{"compound": "PdY2B2(001) surface", "space_group": "No. 12", "method": "ML-DFT (r2SCAN)", "specific surface energy [J/m²]": 1.04}
{"compound": "Ba3BeO3(O2)", "space_group": "Pmma", "system": "(201) surface", "method": "ML-DFT (r2SCAN)", "specific surface energy [J/m²]": 0.58}